The point defect Ga_Mg in Ga3MgON3 (space group P1) was studied in ML-HSE06 (remark: further charges may be stable), where its donor level (1+/0) above Ev equals 3.11 eV.
Within ML-HSE06, the point defect Se_Si in Zn2SiSe4 (space group Pnma) (remark: further charges may be stable) is found to have a donor level (1+/0) above Ev of 0.64 eV.